Predictions of a model fitted to DFT for possibly hypothetical materials

ML-r2SCAN+rVV10 predicts that a tetragonal AgInSe₂(101)/rhombohedral AgInO₂(11-20) junction (remark: this method failed a lab check) has a work of separation of 0.93 J/m².
ML-r2SCAN+rVV10 gives a cubic Co₂FeAl(100)/hexagonal AlN(11-20) junction (remark: this method failed a lab check) a work of separation of 2.88 J/m².
ML-r2SCAN+rVV10 gives Fm-3m SrS(100) on Immm CsO(010) (remark: this method failed a lab check) a work of separation of 0.46 J/m².
ML-r2SCAN+rVV10 predicts that P2/c YTaO4(001) on P42/mnm RuO2(100), fit 3 (remark: this method failed a lab check) has a work of separation of 2.04 J/m².